# Machine-learning estimates for real and hypothetical materials

ML-r2SCAN+rVV10 with HSE06 band edges run on PdSeO3 in P21/m, oxygen-site fluorine (FO) (remark: further charges may be stable) finished: (0/+1) donor level above the valence band = 1.20 eV
ML-HSE06 run on ZnTa2O6 in P42/mnm, Nd on Ta's site (remark: further charges may be stable; 4f levels left out) finished: (0/+1) donor level above the valence band = 0.53 eV
ML-DD-RSH-CAM run on CdSiAsP in Cc, phosphorus vacancy defect (VP) (remark: further charges may be stable) finished: (0/+1) donor level above the valence band = 0.64 eV
ML-r2SCAN with HSE06 band edges run on VAlSi14C16 in P3m1, Al vacancy (remark: further charges may be stable) finished: (0/+1) donor level above the valence band = 0.86 eV
ML-r2SCAN+rVV10 with HSE06 band edges run on YScS3 in C2/c, interstitial Y (remark: further charges may be stable) finished: (0/+1) donor level above the valence band = 2.39 eV
ML-HSE06 run on monoclinic Li3BN2, nitrogen-site oxygen (ON) (remark: further charges may be stable) finished: (0/+1) donor level above the valence band = 3.43 eV
ML-r2SCAN with HSE06 band edges run on BaBe2Ti2O7 in Pmn21, interstitial oxygen (O(i)) (remark: further charges may be stable) finished: (0/+1) donor level above the valence band = 1.22 eV
ML-HSE06 run on Bi6SO12 in R-3, Sn on Bi's site (remark: further charges may be stable) finished: (0/+1) donor level above the valence band = 2.18 eV
ML-HSE06 run on SiN2 in Pa-3, B on N's site (remark: further charges may be stable) finished: (0/+1) donor level above the valence band = 1.14 eV
ML-HSE06 run on In(SeO3)(OH) in P-1, O vacancy (remark: further charges may be stable) finished: (0/+1) donor level above the valence band = 2.44 eV
ML-DD-RSH-CAM run on BaSr2O3 in Immm, La on Sr's site (remark: further charges may be stable) finished: (0/+1) donor level above the valence band = 5.40 eV
ML-HSE06 run on LiGaW2O8 in P2/c, oxygen-site nitrogen (NO) (remark: further charges may be stable) finished: (0/+1) donor level above the valence band = 1.77 eV
ML-HSE06 run on Mg5Se4O in Immm, interstitial selenium (Se(i)) (remark: further charges may be stable) finished: (0/+1) donor level above the valence band = 0.41 eV
ML-HSE06 run on Sr2In2O5 in Ima2, strontium-site barium (BaSr) (remark: further charges may be stable) finished: (0/+1) donor level above the valence band = 0.01 eV
ML-r2SCAN+rVV10 with HSE06 band edges run on Sr4SbAsO in I4mm, oxygen-site fluorine (FO) (remark: further charges may be stable) finished: (0/+1) donor level above the valence band = 1.73 eV
ML-HSE06 run on Zn2GaO2N in Cmc21, interstitial H (remark: further charges may be stable) finished: (0/+1) donor level above the valence band = 2.66 eV
ML-HSE06 run on GaAl2N3 in Cc, Ti on Al's site (remark: further charges may be stable) finished: (0/+1) donor level above the valence band = 3.39 eV
ML-HSE06 run on PbSnO3 in P4mm, Pb on Sn's site (remark: further charges may be stable) finished: (0/+1) donor level above the valence band = 0.29 eV
ML-HSE06 run on Sr2TiO4 in I4/mmm, strontium-site europium (EuSr) (remark: further charges may be stable) finished: (0/+1) donor level above the valence band = 2.54 eV
ML-r2SCAN with HSE06 band edges run on C6H14N4 in C2/c, hydrogen-site nickel (NiH) (remark: further charges may be stable) finished: (0/+1) donor level above the valence band = 1.05 eV
ML-HSE06 run on Ga27As26N in P1, N on Ga's site (remark: further charges may be stable) finished: (0/+1) donor level above the valence band = 0.26 eV
ML-HSE06 run on LiBeP in P4/nmm, beryllium-site scandium (ScBe) (remark: further charges may be stable) finished: (0/+1) donor level above the valence band = 1.50 eV
ML-HSE06 run on Sr7GeN6 in Pbcn, Mg on Ge's site (remark: further charges may be stable) finished: (0/+1) donor level above the valence band = 0.63 eV
ML-HSE06 run on AlWO4 in C2/m, oxygen-site nitrogen (NO) (remark: further charges may be stable) finished: (0/+1) donor level above the valence band = 0.97 eV
ML-HSE06 run on SrCa4P8 in C2/m, phosphorus-site silicon (SiP) (remark: further charges may be stable) finished: (0/+1) donor level above the valence band = 0.12 eV
ML-HSE06 run on Ga4SiO8 in C2/m, oxygen-site fluorine (FO) (remark: further charges may be stable) finished: (0/+1) donor level above the valence band = 4.33 eV
ML-HSE06 run on Ba5SnTe6 in C2/m, F on Te's site (remark: further charges may be stable) finished: (0/+1) donor level above the valence band = 2.13 eV
ML-r2SCAN with HSE06 band edges run on PtSnSe in Pca21, O on Se's site (remark: further charges may be stable) finished: (0/+1) donor level above the valence band = 0.01 eV
ML-r2SCAN with HSE06 band edges run on Ba2CaWO6 in I4/m, calcium-site palladium (PdCa) (remark: further charges may be stable) finished: (0/+1) donor level above the valence band = 2.37 eV
ML-HSE06 run on ZnBeTe2 in I-42d, beryllium-site aluminum (AlBe) (remark: further charges may be stable) finished: (0/+1) donor level above the valence band = 2.45 eV
ML-r2SCAN with HSE06 band edges run on Ru3Al2Si3 in P-1, Cr on Al's site (remark: further charges may be stable) finished: (0/+1) donor level above the valence band = 0.01 eV
ML-r2SCAN with HSE06 band edges run on Ca2Sn in Pnma, Ag on Ca's site (remark: further charges may be stable) finished: (0/+1) donor level above the valence band = 0.01 eV